Estimated by a model fitted to DFT

When Pmmn Cu3Al(100) on Pm-3m TiRu(110) is calculated with estimated r²SCAN+rVV10, the ideal work of separation is 4 J m-2.
When Al(111) on a lithium niobate-structured LiTaO₃(112̄0) substrate is calculated with estimated r²SCAN+rVV10 (remark: this method failed a lab check: a work of adhesion's change between two substrates), the ideal work of separation is 1.4 J m-2.